compound, space group, functional, remark, result
amorphous Al78Nb22 oxide, -, ML-r²SCAN, a learned potential made the glass, low-frequency dielectric constant 11.7
amorphous Hf2Nd2O7 on monolayer MoS2, -, ML-r2SCAN with hybrid band edges, a learned potential made the glass; this method failed a lab check; 4f levels left out, conduction-edge offset (Hf2Nd2O7 relative to MoS2) 3.32 eV
Co2Ni10Rh3Si8Sn12, P-3m1, ML-r²SCAN, -, estimated VBM–CBM gap 0.00 eV
Fe9MnRh3Ru5Ti4, P4/mmm, ML-r²SCAN, -, estimated VBM–CBM gap 0.00 eV